ML estimates for possibly hypothetical materials

We ran ML-r²SCAN+rVV10 with HSE06 band edges on the Ca₃SnO (100) [Pm3̄m]/BP (110) [F4̄3m] heterointerface and found that its conduction-band offset (Ca₃SnO minus BP) is -0.22 eV.

When the CaTe (100) [Fm3̄m]/CuGaS₂ (101) [I4̄2d] heterointerface, lattice match 2 is calculated with ML-r²SCAN+rVV10 with HSE06 band edges, the conduction-band offset (CaTe minus CuGaS₂) is 0.11 eV.